trigonal Ba3La2O6 (10-10) [P-3m1, trigonal], from the bulk band edges by ML-HSE06 => ionization potential 4.0 eV
orthorhombic Bi2SiO5(100)/cubic ZrO2(110) heterojunction by ML-r2SCAN+rVV10 with HSE06 band edges => valence offset (film less substrate) 0.3 eV
orthorhombic Ba3F10Hf [Cmcm, orthorhombic], K-for-Ba substitution by ML-HSE06 (remark: further charges may be stable) => transition level above valence band (+1/0) 0.6 eV
orthorhombic NaO5Sn4 (010) [Immm, orthorhombic] by ML-r2SCAN+rVV10 => work function 4.0 eV